Values estimated by a neural network for real and hypothetical materials (not calculations):

[ML-r2SCAN+rVV10 with HSE06 band edges] fluorite-type BaF2(111) covered by Co(0001): barrier height ΦBn = 3.29 eV
[ML-r2SCAN+rVV10 with HSE06 band edges] Re(10-10) [P6_3/mmc]/BiCuS2(001) [Pnma] (remark: this method failed a lab check): barrier height ΦBn = 0.17 eV